Surrogate-model predictions

Y4C5(010)/PbCl2(001) interface by surrogate r2SCAN+rVV10 (remark: this method failed a lab check: work of separation) -> interfacial work of separation 1.33 J m-2